bilayer SrAsTe3
functional: ML-r2SCAN+rVV10
remark: this method failed a lab check
W_sep: 0.32 J/m^2

bilayer Bi2Te3
functional: ML-r2SCAN+rVV10
remark: this method failed a lab check
W_sep: 0.30 J/m^2

bilayer TiBr2
functional: ML-r2SCAN+rVV10
remark: this method failed a lab check
W_sep: 0.20 J/m^2

bilayer TaFe2Te2
functional: ML-r2SCAN+rVV10
remark: this method failed a lab check
W_sep: 0.37 J/m^2

bilayer TaTcSe5
functional: ML-r2SCAN+rVV10
remark: this method failed a lab check
W_sep: 0.35 J/m^2

bilayer SbS3
functional: ML-r2SCAN+rVV10
remark: this method failed a lab check
W_sep: 0.28 J/m^2

bilayer SnSb2Te4
functional: ML-r2SCAN+rVV10
remark: this method failed a lab check
W_sep: 0.33 J/m^2

bilayer Au2Te3O10
functional: ML-r2SCAN+rVV10
remark: this method failed a lab check
W_sep: 0.58 J/m^2

bilayer InO(OH)
functional: ML-r2SCAN+rVV10
remark: this method failed a lab check
W_sep: 0.69 J/m^2

bilayer SeO2
functional: ML-r2SCAN+rVV10
remark: this method failed a lab check
W_sep: 0.34 J/m^2

bilayer Ti2PSe2
functional: ML-r2SCAN+rVV10
remark: this method failed a lab check
W_sep: 0.37 J/m^2

bilayer FeSeO3(H2O)
functional: ML-r2SCAN+rVV10
remark: this method failed a lab check
W_sep: 0.40 J/m^2

bilayer CdPSe3
functional: ML-r2SCAN+rVV10
remark: this method failed a lab check
W_sep: 0.25 J/m^2

bilayer ScTe2Se
functional: ML-r2SCAN+rVV10
remark: this method failed a lab check
W_sep: 0.39 J/m^2

bilayer PbBi2Te4
functional: ML-r2SCAN+rVV10
remark: this method failed a lab check
W_sep: 0.31 J/m^2

bilayer CuTe2Br
functional: ML-r2SCAN+rVV10
remark: this method failed a lab check
W_sep: 0.31 J/m^2